Machine-learning estimates, not calculations

I-42d CuInS2(101) on P41212 SiO2(100) / surrogate r2SCAN+rVV10 / work of separation: 1.8 J/m²
hexagonal LiPd(10-10) on a trigonal SrMg2Sb2(0001) substrate / surrogate r2SCAN+rVV10 (remark: this method failed a lab check: work of separation) / work of separation: 1.9 J/m²
Pm-3m HoMg(110) on Pm-3m HfRu(111) / surrogate r2SCAN+rVV10 / work of separation: 3.5 J/m²
fcc Co(110) on a monoclinic MgGeO3(11-1) substrate / surrogate r2SCAN+rVV10 (remark: this method failed a lab check: work of separation) / work of separation: 1.1 J/m²
fcc Co(110) on a rhombohedral NaLuS2(0001) substrate / surrogate r2SCAN+rVV10 (remark: this method failed a lab check: work of separation) / work of separation: 0.4 J/m²
cubic Mg2Sn(110) on a cubic BaTe(100) substrate / surrogate r2SCAN+rVV10 / work of separation: 0.5 J/m²
C15 HfMo2(110) on an α-V3S(110) substrate / surrogate r2SCAN+rVV10 / work of separation: 4.2 J/m²
cubic HoTe(100) on a cubic HfC(100) substrate / surrogate r2SCAN+rVV10 / work of separation: 1.1 J/m²
P63/mcm Hf5Si3(10-10) on Im-3m Nb(110) / surrogate r2SCAN+rVV10 / work of separation: 4.2 J/m²
cubic YH2(110) on a monoclinic LaNbO4(010) substrate / surrogate r2SCAN+rVV10 (remark: this method failed a lab check: work of separation) / work of separation: 1.4 J/m²
B2 TiRe(111) on a hexagonal BN(0001) substrate / surrogate r2SCAN+rVV10 (remark: this method failed a lab check: work of separation) / work of separation: 0.9 J/m²
cubic HfC(100) on a cubic LiZn(100) substrate / surrogate r2SCAN+rVV10 / work of separation: 1.7 J/m²
cubic NiAl(110) on a rhombohedral Ti5Al2C3(0001) substrate / surrogate r2SCAN+rVV10 / work of separation: 4.2 J/m²
tetragonal NbPd3(112) on a hcp Os(0001) substrate / surrogate r2SCAN+rVV10 / work of separation: 5.4 J/m²
fluorite-type NiSi2(110) on a half-Heusler YNiSb(110) substrate / surrogate r2SCAN+rVV10 (remark: this method failed a lab check: work of separation) / work of separation: 2.2 J/m²
Heusler Co2MnSn(111) on a cubic YMg(110) substrate / surrogate r2SCAN+rVV10 / work of separation: 3.5 J/m²
P4/mmm TiAl(101) on Pnma SrIn2O4(001) / surrogate r2SCAN+rVV10 (remark: this method failed a lab check: work of separation) / work of separation: 2.4 J/m²
tetragonal W2B(001) on a tetragonal V3B2(201) substrate / surrogate r2SCAN+rVV10 / work of separation: 6.1 J/m²
orthorhombic CsS(011) on a tetragonal CdSnAs2(110) substrate / surrogate r2SCAN+rVV10 / work of separation: 0.4 J/m²
hexagonal MgB2(10-10) on a hexagonal NiAs(10-10) substrate / surrogate r2SCAN+rVV10 / work of separation: 1.8 J/m²
interface between AgMg(110) and CdF2(110) (fluorite type) / surrogate r2SCAN+rVV10 (remark: this method failed a lab check: a work of adhesion's change between two substrates) / work of separation: 2 J/m²
tetragonal Ti5Se4(100) on an orthorhombic Fe3Al2Si4(010) substrate / surrogate r2SCAN+rVV10 / work of separation: 2.1 J/m²
monoclinic Ni3Sn4(100) on a hexagonal TiB2(10-11) substrate / surrogate r2SCAN+rVV10 / work of separation: 3.2 J/m²
hexagonal Co(0001) on a L12 NbIr3(111) substrate / surrogate r2SCAN+rVV10 / work of separation: 4.7 J/m²